Estimated by a model fitted to DFT

estimated r²SCAN+rVV10 gives Ag2SO4 (001) with a ZrPtGe (101) overlayer (remark: this method failed a lab check: work of separation) a work of separation W_sep of 2.19 J m-2.
estimated r²SCAN+rVV10 predicts that P21/m Pt6Si5(001) on 4H SiC(10-10) (remark: this method failed a lab check: work of separation) has a work of separation W_sep of 3.29 J m-2.
estimated r²SCAN+rVV10 gives ZrPtGe (001) with a PtGe2 (101) overlayer a work of separation W_sep of 2.42 J m-2.
estimated r²SCAN+rVV10 gives the interface between Rh (111) and TiSi2 (010) (C49 type) (remark: this method has passed no lab check, and failed one on pairs that react) a work of separation W_sep of 4.88 J m-2.
estimated r²SCAN+rVV10 gives Cmcm Hf3AlN(001) on F-43m SiC(100) (remark: this method failed a lab check: work of separation) a work of separation W_sep of 4.99 J m-2.
estimated r²SCAN+rVV10 predicts that P6/mmm LaCu2(10-10) on I-42d CuInSe2(110) (remark: this method failed a lab check: work of separation) has a work of separation W_sep of 1.87 J m-2.
estimated r²SCAN+rVV10 gives trigonal SiO2 (10-10) with an Ir (111) overlayer (remark: this method failed a lab check: work of separation) a work of separation W_sep of 2.66 J m-2.
estimated r²SCAN+rVV10 gives P63/mmc AuSn(10-10) on Im-3m Nb(100) a work of separation W_sep of 3.24 J m-2.
estimated r²SCAN+rVV10 predicts that W5Si3 (100) with a WP2 (010) overlayer has a work of separation W_sep of 2.33 J m-2.
estimated r²SCAN+rVV10 gives Fm-3m NdTe(100) on P213 CoSi(111) a work of separation W_sep of 2.34 J m-2.
estimated r²SCAN+rVV10 gives Ti2GaC (10-10) with a Cu (110) overlayer a work of separation W_sep of 2.04 J m-2.
estimated r²SCAN+rVV10 predicts that I-42d CuInSe2(110) on Fdd2 Au2O3(110) has a work of separation W_sep of 2.08 J m-2.
estimated r²SCAN+rVV10 predicts that CaSe (100) with a CdSnAs2 (100) overlayer has a work of separation W_sep of 0.32 J m-2.
estimated r²SCAN+rVV10 predicts that HgF2 (111) with a BaMgF4 (010) overlayer has a work of separation W_sep of 0.58 J m-2.
estimated r²SCAN+rVV10 predicts that Ga2AsP (001) [zincblende (100)] with a CoAsS (010) overlayer has a work of separation W_sep of 1.13 J m-2.
estimated r²SCAN+rVV10 gives RbTmS2 (10-11) with a Mo (111) overlayer (remark: this method failed a lab check: work of separation) a work of separation W_sep of 1.35 J m-2.